Estimates from a network trained on simulations for real and hypothetical materials (not calculations).

1. KAgDyTaO$_{5}$ [P4/nmm, tetragonal], at 300 K: ML-r2SCAN upper cut-off frequency enclosing 90% of the integrated spectral thermal conductivity κ(ω) 337 1/cm
2. BaSc$_{2}$Zn$_{3}$S$_{2}$O$_{5}$ [P1, triclinic], (1 0 0) surface, from the bulk band edges: ML-HSE06 electron affinity χ 1.8 eV
3. MgZnSn$_{2}$As$_{4}$ [C222$_{1}$, orthorhombic]: ML-r2SCAN+rVV10 elastic stiffness C33 89 GPa
4. Ni2As3 [R-3c]: ML-r2SCAN worst-axis resistivity scaling figure of merit ρ$_{0}$ × λ 18 ×10⁻¹⁶ Ω m²